Machine-learning estimates for known or invented materials (not simulated directly)

[ML-DFT-r2SCAN] amorphous Hf73Sr16La11 oxide (remark: a learned potential made the glass): static relative permittivity ε_r = 18.2
[ML-r²SCAN+rVV10 with HSE06 band edges] Hg₂GeO₄ (Fddd, #70), H interstitial defect (remark: further charges may be stable): transition level ε(+/0) measured from the VBM = 2.29 eV
[ML-DFT-r2SCAN] amorphous ZrO₂ covered by AuW (remark: a learned potential made the glass; this method failed a lab check): metal gate effective work function = 4.38 eV
[ML-r²SCAN+rVV10] a-Zn₁₈.₉W₁₁.₈Si₅O₆₄.₃ (remark: a learned potential made the glass): dens. = 5.44 g/cm^3
[ML-r²SCAN+rVV10] Cu₂SiS₃ (010) [Cc] on top of Cu₂HgGeS₄ (110) [I4̄2m] (remark: this method failed a lab check): ideal work of separation (W_sep) = 0.72 J m-2
[ML-r²SCAN+rVV10] (101̄)-oriented Ca₃SO₆ surface (P2₁/c, #14): E_surf = 1.25 J m-2
[ML-DFT-HSE06] (110)-oriented InBi₃S₆ surface (Cmc2₁, #36), from the bulk band edges: VBM depth below vacuum = 6.34 eV
[ML-r²SCAN with HSE06 band edges] cubic dysprosia, Hf on the Dy site, under the most favorable growth conditions for the defect (remark: further charges may be stable): formation energy ΔE_f with the Fermi level at the center of the bandgap = -1.62 eV
[ML-DFT-r2SCAN] amorphous Si53Cu28Ti19 oxide (remark: a learned potential made the glass): estimated band gap including tail states = 2.98 eV
[ML-r²SCAN+rVV10 with HSE06 band edges] Ba₃P₂O₈ (0001) [R3̄m] contacted by Ta₂C (0001) [P3̄m1] (remark: this method failed a lab check): φ_Bn = 3.93 eV
[ML-DFT-r2SCAN] (112̄1)-oriented Ag₈Pt₇Ba₃ surface (P6̄2m, #189): WF = 3.80 eV
[ML-DFT-r2SCAN] Mo3Ta on amorphous HfO2 (remark: a learned potential made the glass): W_sep (unrelaxed) = 2.88 J m-2